{"compound": "Zr3Sc14U3S24", "space_group": "C2/m, no. 12", "method": "ML-r²SCAN+rVV10", "Drude plasma energy ħΩ_p [eV]": 2.0}
{"compound": "BeCu on c-BN(001)", "method": "ML-r²SCAN with HSE06 band edges", "remark": "this method failed a lab check", "barrier height ΦBn [eV]": 3.1}